Estimates, from a fitted model

The ML-estimated volume per atom of Os2Pd is usually quoted as 14.24 Å³ per atom.
We note that RbTbGaP$_{2}$HO$_{9}$ has an ML-estimated volume per atom of 13.40 Å³/atom.